Rough figures, taken from calculations and perturbed at random

compound	system	method	remark	complex binding energy with E_F at the host's own trapped hole's level [eV]
monoclinic HfO2	nearest-neighbor pair of zirconium at a hafnium site and carbon on the oxygen site	approximate HSE06	C_O–Zr_Hf(+6) has rearranged away from the named sites; C_O–Zr_Hf(+6) may not be converged; the host may rearrange around C_O(+6); C_O(+6) may not be converged	-0.41